These calculated values have been blurred a little, so none is exact.

With exchange and correlation described by approximate r2SCAN with hybrid band edges, the valence-band offset ΔE$_{v}$ (barrier for holes) for Ga$_{0.6}$Ta$_{0.4}$O$_{1.63}$N$_{0.18}$/4H-SiC (remark: a learned potential made the glass) is 2.3 eV.
This section concerns interstitial Hf (Hf$_{i}$) diffusion in α-quartz GeO$_{2}$ (P3$_{1}$21, 2+ charge state) (remark: The program warned of excitonic_instability at the lowest form or on the highest hop, so an electronic state may not be the lowest; At the highest saddle the closed shell isn't the lowest electronic state), whose upper-bound migration barrier for 3D percolation in approximate DFT-r2SCAN is about 2.47 eV.
Modelling F on O's site next to Zr on Hf's site in monoclinic HfO2 (P21/c) with approximate DFT-HSE06, one finds that the pair binding energy (neutral defects, positive if bound) is 0.33 eV.
The entry for substitutional Sn on the In site complexed with substitutional Sn on the In site in bixbyite In$_{2}$O$_{3}$ (Ia$\bar{3}$) records the approximate DFT-HSE06 pair binding energy (E$_{F}$ = E$_{v}$ + E$_{g}$/2, positive if bound) as -0.5 eV.
Within approximate dielectric-dependent hybrid + SOC, the conduction band step from SrZr$_{0.25}$Ge$_{0.75}$O$_{3}$ to CaGeO$_{3}$ for the junction between SrGe$_{0.75}$Zr$_{0.25}$O$_{3}$ and CaGeO$_{3}$, pseudomorphic on YGaO$_{3}$(001) (remark: this method failed a lab check: barrier for electrons) comes to about -0.87 eV.
For a system consisting of Bi substituting for As at the Al$_{0.25}$Ga$_{0.75}$As/GaAs(001) heterointerface (sheet concentration of 1.56×10¹⁴ atoms/cm²), the approximate DFT-HSE06 interface segregation energy with respect to a bulk-like site in GaAs is 0.02 eV.
Going by approximate DFT-HSE06, the transition level ε(3+/+) measured down from the CBM for substitutional As on the N site complexed with substitutional Cd on the Ga site in wurtzite GaN (P6$_{3}$mc) (remark: As_N–Cd_Ga(+3) can rearrange into a lower defect; As_N–Cd_Ga can rearrange into a lower defect) should be about 3.05 eV.
According to approximate DFT-r2SCAN, the transfer energy from bulk Si to bulk Ge for Al substituting for Ge or Si at the Ge/Si(111) heterointerface (sheet concentration of 1.95×10¹⁴ atoms/cm²) equals about -0.64 eV.
Property: conduction band step from In$_{0.1875}$Al$_{0.8125}$N to Al$_{0.5625}$Ga$_{0.4375}$N; system: the junction between Al$_{0.8125}$In$_{0.1875}$N and Ga$_{0.4375}$Al$_{0.5625}$N, pseudomorphic on GaN(0001); approximate HSE06 + SOC value: 0.2 eV.
Checked the approximate DFT-HSE06 pair binding energy (neutral defects, positive if bound) for In on a lattice site complexed with H in an interstitial position in Ge-I and got 0.9 eV.
The entry for substitutional P on the N site complexed with F in an interstitial position in alpha-GaN records the approximate DFT-HSE06 metastable transition level ε(+/0) measured from the VBM as about 1.71 eV.
Based on approximate DFT-HSE06, the pair binding energy (neutral defects, positive if bound) for substitutional F on the O site complexed with substitutional N on the O site in InGaZnO$_{4}$ (P2/m, ordered alloy phase) is estimated at about 1.41 eV.
